Neural-network predictions for real and hypothetical materials (not calculations)

PuBe7Bi7Sb8 (space group Pmmm) was studied in ML-r2SCAN+rVV10, where its ΔHf equals -0.01 eV per atom.